Estimates for ideal, clean interfaces

| formula | theory | remark | work of separation [J/m²] |
|---|---|---|---|
| YSi(111) [Cmcm]/Zr5Al3C(10-10) [P6_3/mcm] | ML-r²SCAN+rVV10 | - | 2.49 |
| I4/mmm WSi2(110) on I4/mcm AgAuF4(112) | ML-r²SCAN+rVV10 | this method failed a lab check: work of separation | 2.67 |
| NiSi2(110) [Fm-3m]/Dy2O3(110) [Ia-3] | ML-r²SCAN+rVV10 | this method failed a lab check: work of separation | 1.44 |
| NbB2(10-11) [P6/mmm]/IrAs3(110) [Im-3] | ML-r²SCAN+rVV10 | this method failed a lab check: work of separation | 1.94 |
| Cmcm Y3Ge4(001) on I4/mmm K2HgO2(110) | ML-r²SCAN+rVV10 | this method failed a lab check: work of separation | 1.69 |
| SnS2(0001) [P-3m1]/SrV2O6(001) [Pnma] | ML-r²SCAN+rVV10 | - | 0.22 |
| TaB(010) [Cmcm]/AgInSe2(101) [I-42d] | ML-r²SCAN+rVV10 | this method failed a lab check: work of separation | 2.78 |
| Cu2HgSiTe4(001) [I-42m]/BaSnO3(110) [Pm-3m] | ML-r²SCAN+rVV10 | - | 0.82 |